Surrogate-model predictions

Crystal	Functional	Work per unit area to separate the interface into two free surfaces [J m-2]
Ba3In2O6 (001) (I4/mmm) deposited on SnF4 (001) (I4/mmm)	estimated r²SCAN+rVV10	0.4
Fm-3m CaF2(111) on Fm-3m NaI(100)	estimated r²SCAN+rVV10	0.2
Zr (0001) (P63/mmc) deposited on LaGa2 (0001) (P6/mmm)	estimated r²SCAN+rVV10	3.3
KDyS2 (10-11) (R-3m) deposited on LiNbO2 (0001) (P63/mmc)	estimated r²SCAN+rVV10	0.9